AlGaAs2 (100) [zincblende (110)]/TeO2 (101) heterointerface | ML-r²SCAN+rVV10 with HSE06 band edges | conduction band discontinuity ΔEc (positive if higher in AlGaAs2) -0.19 eV
Cs2FeO2(OH) [Pnma] | ML-r²SCAN shifted to the HSE06 gap | Δn(589 nm) 0.061
rhombohedral calcium zirconium borate [R-3] | ML-r2SCAN | stiffness coefficient c11 270 GPa
rhombohedral hafnium nitride iodide [R-3m] | ML-r²SCAN+rVV10 and r²SCAN | polaron effective mass mp* (holes) 0.80 m_e
hexagonal Ba4SiSb2Pd5 [P6/m] | ML-r2SCAN | imaginary part of the dielectric constant due to interband transitions at 1 eV 14.1
orthorhombic LaGeS3 [Pmmn] | ML-r²SCAN shifted to the HSE06 gap | Δn(589 nm) 0.213
rhombohedral Ga3Ge3RuSi2AsO8 [R3] | ML-r2SCAN | E_coh 5.08 eV atom⁻¹
monoclinic Pd6Ir3Sn20Cu6U6 [P2_1/c] | ML-r2SCAN | lowest plasmon energy 14.3 eV
monoclinic Rh5Ni2V5 [C2/m] | ML-r2SCAN | volume-normalized absorption cross section of a small nanosphere in water (700–1350 nm) 2.58 μm²/μm³
CsRb2MnBr5 [I4/mcm] | ML-r²SCAN+U+rVV10 shifted to the HSE06 gap | refractive index perpendicular to the c axis at 589 nm 1.74
orthorhombic AgHoS2 [P2_12_12_1] | ML-r2SCAN | maximum longitudinal piezoelectric stress coefficient 0.03 C m⁻²
Pnna GeAsSe(001) on Pna21 CdP2(100) | ML-r²SCAN+rVV10 | minimum distance across the interface d_min 2.91 angstrom
orthorhombic RuTlLu3 [Pmm2] | ML-r2SCAN | imaginary part of the dielectric constant due to interband transitions at 1.25 eV 27.3
orthorhombic Au7Cu2Al2 [Imm2] | ML-r2SCAN | lowest plasmon energy 11.7 eV
tetragonal Pu2Sr3O7 [I4/mmm] | ML-r²SCAN+U and PBEsol+U | lattice contribution to the static dielectric constant 24.8
tetragonal Ag4CaTe4 [I4/m] | ML-r2SCAN | reflectivity at 633 nm 15.5 %
orthorhombic GaBiZnO4 [Cmcm] | ML-r²SCAN + SOC | linear spin-splitting coefficient of the conduction band 0.0000 eV Å
Sr2SnOF6 [Cc], at 300 K | ML-r2SCAN | lattice thermal diffusivity (D_lat) 0.57 mm²/s
TaRu (110)/MgF2 (110) | ML-r²SCAN+rVV10 | minimum distance across the interface d_min 2.15 angstrom
orthorhombic OsK5O4F2 [Amm2] | ML-r2SCAN | ΔE to next VB (same spin) 1.790 eV
tetragonal AgDyTe2 [I4_1md] | ML-r²SCAN shifted to the HSE06 gap (remark: 4f levels left out) | estimated blueshift of the absorption onset from the bandgap 0.957 eV
triclinic Ge24H34As2O10 [P-1] | ML-r²SCAN + SOC | electronic band gap at the r2SCAN+SOC level 2.78 eV
Tl4Ta2Se11 [P-1] | ML-r²SCAN+rVV10 | estimated lowest direct energy gap with spin–orbit effects 1.18 eV
interface between AgMg (110) and MoN (0001) | ML-r²SCAN+rVV10 (remark: this method failed a lab check) | work of adhesion (capped at twice the metal surface energy) 2.17 J m⁻²